Within ML-r2SCAN, GaCaB₃ (space group #11) is found to have a formation energy of -0.32 eV/atom. Within ML-r²SCAN+rVV10, Cu₂FeMgSb₂ (space group #24) is found to have a formation energy of -0.06 eV/atom. Within ML-r2SCAN, Zn₄RhY₅ (space group #123) is found to have a formation energy of -0.48 eV/atom. Within ML-r2SCAN, Ti₅Zr₄Hf₆Te₁₀ (space group #205) is found to have a formation energy of -0.69 eV/atom. In₂ZnCu₂S₅ (space group #164) was studied in ML-HSEsol, where its formation energy equals -0.59 eV/atom. Mn₂Rb₂CsBr₇ (space group #139) was studied in ML-r²SCAN+rVV10, where its formation energy equals -1.69 eV/atom. triphosphorus pentanitride (P₃N₅) (space group #147) was studied in ML-r²SCAN+rVV10, where its formation energy equals -0.42 eV/atom. Within ML-r2SCAN, W2FeCo (space group P4/mmm) is found to have a formation energy of 0.19 eV/atom. Cu₃Mg₂Ca (space group #194) was studied in ML-r2SCAN, where its formation energy equals -0.06 eV/atom. TiO₇Ta₂ (space group #4) was studied in ML-r²SCAN+rVV10, where its formation energy equals -3.18 eV/atom. Within ML-r2SCAN, BaZnTe2O7 (space group Ama2) is found to have a formation energy of -1.69 eV/atom. RbSc3Te4 (space group P63/mmc) was studied in ML-r²SCAN+rVV10, where its formation energy equals -1.41 eV/atom. Sr₆Bi₂O₉ (space group #39) was studied in ML-r²SCAN+U, where its formation energy equals -2.59 eV/atom. Nb₃ThLi₈Br₂₄ (space group #2) was studied in ML-r²SCAN+rVV10, where its formation energy equals -1.48 eV/atom. Al₃Ir₂La (space group #12) was studied in ML-r2SCAN, where its formation energy equals -0.91 eV/atom. Nb₂Hf₄GeC₅N₂ (space group #123) was studied in ML-r2SCAN, where its formation energy equals -0.96 eV/atom. Sc6VCr14S23 (space group C2) was studied in ML-r²SCAN+rVV10, where its formation energy equals -1.37 eV/atom. Within ML-r2SCAN, LiTi₈SiBi₄Ir₄Ru₆ (space group #160) is found to have a formation energy of -0.63 eV/atom. Fe₂Y₂SrSiB₁₈ (space group #65) was studied in ML-r2SCAN, where its formation energy equals -0.41 eV/atom. Pb₄Cd₂Ba (space group #12) was studied in ML-r2SCAN, where its formation energy equals -0.23 eV/atom. Na6Sc4U4Ti2N13 (space group C2/m) was studied in ML-r2SCAN, where its formation energy equals -1.40 eV/atom. Within ML-r2SCAN, PtMnY₂C (space group #123) is found to have a formation energy of -0.70 eV/atom. LaN₃O₉ (space group #14) was studied in ML-r²SCAN+rVV10, where its formation energy equals -1.07 eV/atom. Within ML-r2SCAN, PrZr2Ir2 (space group I4/mmm) is found to have a formation energy of -0.85 eV/atom. Within ML-r2SCAN, Ni₃Al₂₁Mg₃₂ (space group #65) is found to have a formation energy of -0.05 eV/atom. Ca2NaO2Cl (space group R-3m) was studied in ML-r2SCAN, where its formation energy equals -2.76 eV/atom. Within ML-r2SCAN, Cd₄MgPb₂BaO₈ (space group #139) is found to have a formation energy of -1.52 eV/atom. Within ML-r²SCANh, LiYZnP2 (space group P2) is found to have a formation energy of -1.12 eV/atom. Al₃Pt₂Zn₃ (space group #63) was studied in ML-r2SCAN, where its formation energy equals -0.56 eV/atom. SnGaPt₄ (space group #123) was studied in ML-rev-vdW-DF2, where its formation energy equals -0.43 eV/atom. Within ML-r2SCAN, CdCo₃Tl₄F₁₂ (space group #204) is found to have a formation energy of -2.12 eV/atom. PtPd₇Sb (space group #47) was studied in ML-LDA, where its formation energy equals -0.19 eV/atom.